A fitted model's guesses for real and hypothetical materials.

Compound & Symmetry & Case & Method & Remark & Result \\
\hline
LuSnO$_3$ & P6$_3$22 & (0001) facet & ML-r²SCAN+rVV10 & - & valence band maximum below the vacuum level 5.17 eV \\
Pnma Sr2Ge(010) on P3221 SiO2(10-10), fit 4 & - & - & ML-r²SCAN+rVV10 with HSE06 band edges & - & valence band offset (Sr$_2$Ge relative to SiO$_2$) 5.11 eV \\
Zr$_3$Pd$_2$RuLi$_3$ & P$\bar{6}$2m & - & ML-DFT (r2SCAN) & - & estimated band-gap energy 0.00 eV \\
Ga(010) on N-ended Ta2N(0001) (ε-Fe2N structure) & - & - & ML-r²SCAN+rVV10 & this method failed a lab check & W$_{sep}$ 1.51 J m-2 \\
Sr$_2$O$_2$(O$_2$) & C2/m & - & ML-DFT (r2SCAN) & - & electron band mass 0.86 m_e \\
Mo$_6$Os$_7$Ir$_2$C$_3$ & P$\bar{6}$2m & (0001) facet & an ML model of the study of adsorption in HSE06 (starting from r²SCAN's structures) & - & ΔE_H* (HSE06) -0.87 eV \\
WIr on top of InGaP$_2$(001) & - & - & ML-r²SCAN with HSE06 band edges & this method failed a lab check & electron injection barrier 0.81 eV \\
Be3Nb9CuSi6 & Pmm2 & - & ML-DFT (r2SCAN) & - & estimated band-gap energy 0.00 eV \\
Ba$_6$Sc$_2$Ga$_9$Ge$_4$ & P$\bar{6}$m2 & - & ML-DFT (r2SCAN) & - & unscreened plasma frequency ω$_p$ from the r²SCAN functional 2.28 eV \\
BiSb$_3$Te$_6$ & P2$_1$/m & (100) facet & ML-RPBE & - & ΔE_H (RPBE) 0.88 eV \\
Ni$_2$In$_3$ on top of BAs(110) & - & - & ML-r²SCAN with HSE06 band edges & this method failed a lab check & electron injection barrier 1.50 eV \\
orthorhombic ordered HoGe₀.₂₅Si₀.₇₅ & Pmm2, orthorhombic & - & ML-DFT (r2SCAN) & - & shear modulus μ 68 GPa \\